Learned estimates of DFT results for real and hypothetical materials (not first-principles results):

## DyGa2O4 in R3
ML-r²SCAN+rVV10 shifted to the HSE06 gap results
Abbe number (ν_d): 20.7

## Sc2Os3Ir in Cmcm
ML-r2SCAN meta-GGA results
VLT (10 nm film): 13.3 %